Machine-learning estimates, not calculations

Calculations on a fcc aluminum (110)/hexagonal Hf₅Si₃ (101̄0) stack with ML-predicted r²SCAN+rVV10 yield a work of separation of 3.46 J/m2.
Calculations on Pm-3m Ni3Si(100) on Fm-3m Ag(100) with ML-predicted r²SCAN+rVV10 yield a work of separation of 2.99 J/m2.
Calculations on a cubic YbHg (110)/tetragonal TiAlN₂ (001) [rock salt (100)] stack with ML-predicted r²SCAN+rVV10 yield a work of separation of 1.72 J/m2.
Calculations on Pnnm RuSb2(010) on F-43m SiC(100) with ML-predicted r²SCAN+rVV10 yield a work of separation of 2.86 J/m2.
With ML-predicted r²SCAN+rVV10, we obtain for a hexagonal magnesium diboride (101̄1)/titanium dioxide (110) (P4₂/mnm) stack (remark: this method failed a lab check: work of separation) a work of separation of 1.49 J/m2.
Calculations on Cmcm ZrSi(010) on Pm-3m BaMoO3(100) with ML-predicted r²SCAN+rVV10 yield a work of separation of 1.83 J/m2.
Calculations on a monoclinic Nb₆C₅ (110)/fcc aluminum (100) stack with ML-predicted r²SCAN+rVV10 yield a work of separation of 3.01 J/m2.
Calculations on an ε-Cu₁₅Si₄ (100)/tetragonal dihafnium silicide (001) stack with ML-predicted r²SCAN+rVV10 yield a work of separation of 4.22 J/m2.